This document contains no calculations or measurements, only machine-learned estimates of what each named method would give. Some random noise has been added.

What does ML-estimated hybrid DFT (HSE06) give for the complex binding energy (isolated defects minus complex) for neutral defects of an Ag–N defect pair (Ag<sub>Mg</sub>–N<sub>i</sub>) in rock-salt MgO? 1.2 eV.
With exchange and correlation described by ML-estimated hybrid DFT (HSE06), the E_bind (neutral pair from neutral constituents, positive means attraction) for Mg on La's site next to Ni on La's site in hexagonal La2O3 (P-3m1) is 0.48 eV.
What does ML-estimated hybrid DFT (HSE06) give for the binding energy (positive if they attract) (between neutral defects) of Moᵢ-Si_Se in 2H-tungsten(IV) selenide? about 2.81 eV.
For a defect pair of an Al-on-Ga substitution and an O-on-As substitution in GaAs, the complex binding energy (> 0 is attractive) for neutral defects expected from ML-estimated hybrid DFT (HSE06) is 0.79 eV.
With the ML-estimated hybrid DFT (HSE06) functional, the pairing energy (> 0 is attractive) for neutral defects for Mn replacing Si adjacent to Pd replacing Zr in zircon-type ZrSiO<sub>4</sub> works out to 1.68 eV.
[ML-estimated hybrid DFT (HSE06)] The binding energy (neutral defects, energy cost of separating the pair) for a defect pair of a Te-for-O substitution and a Se-for-O substitution in theta-Al2O3 is -1.6 eV.
Here the binding energy (positive if they attract) (between neutral defects) for a defect pair of an As-for-N substitution and interstitial Sc in AlN is given by ML-estimated hybrid DFT (HSE06) as 0.5 eV.
Entry for Au_i–S_O in wurtzite BeO: ML-estimated hybrid DFT (HSE06) binding energy Eb (positive = bound) for neutral defects = -0.5 eV.
Property: pair binding energy (neutral pair from neutral constituents, positive means attraction); system: Ni on La's site next to interstitial O in hexagonal La2O3 (P-3m1); ML-estimated hybrid DFT (HSE06) value: -0.4 eV.
The ML-estimated hybrid DFT (HSE06) result for the binding energy (positive if they attract) (between neutral defects) of the manganese–sodium complex (Mn(i)–Na(Ti)) in antiferrodistortive strontium titanate is 4.6 eV.
The ML-estimated hybrid DFT (HSE06) data give the binding energy Eb (neutral pair from neutral constituents, positive means attraction) for Cu on Zn's site next to interstitial Ru in wurtzite ZnO (P63mc) as 3.2 eV.
The ML-estimated hybrid DFT (HSE06) result for the binding energy of the complex (> 0 is attractive) for neutral pair from neutral constituents of a substitutional indium impurity at the gallium site adjacent to a substitutional silver impurity at the gallium site (InGa–AgGa) in wurtzite GaN is 0.50 eV.
At the ML-estimated hybrid DFT (HSE06) level, the binding energy (positive if they attract) (between neutral defects) for the silicon–selenium complex ($\mathrm{Si_{P}}$–$\mathrm{Se_{P}}$) in zinc-blende gallium phosphide (#216) is 1.87 eV.
This section concerns a selenium–chromium defect pair (Se_O–Cr_i) in monoclinic HZO (HfZrO4) (Pc, ordered alloy phase), whose Eb for neutral defects (positive = bound) in ML-estimated hybrid DFT (HSE06) is 0.1 eV.
